Approximate values from a learned model for possibly hypothetical materials (not first-principles results)

amorphous 88.9HfO₂·11.1In₂O₃ by ML-r²SCAN (remark: a learned potential made the glass) → static dielectric constant ε_0 19
amorphous Mo84Al16 oxynitride with 32% N by ML-r²SCAN (remark: a learned potential made the glass) → static dielectric constant ε_0 18
amorphous 30.5La₂O₃·43.8HfO₂·17.2Al₂O₃·8.6Sc₂O₃ by ML-r²SCAN (remark: a learned potential made the glass) → static dielectric constant ε_0 20
amorphous Ba43C32Si25 oxynitride with 50% N by ML-r²SCAN (remark: a learned potential made the glass) → static dielectric constant ε_0 12
amorphous 52.1HfO₂·18.2Al₂O₃·26.7ZrO₂·3Lu₂O₃ by ML-r²SCAN (remark: a learned potential made the glass) → static dielectric constant ε_0 17
a-Si₀.₉₆Ba₀.₀₄O₀.₁₂₁N₁.₂₂₆ by ML-r²SCAN (remark: a learned potential made the glass) → static dielectric constant ε_0 9
amorphous 53SrO·30GeO₂·17ZrO₂ by ML-r²SCAN (remark: a learned potential made the glass) → static dielectric constant ε_0 13
amorphous 28.8La₂O₃·56.1ZrO₂·15.1Y₂O₃ by ML-r²SCAN (remark: a learned potential made the glass) → static dielectric constant ε_0 23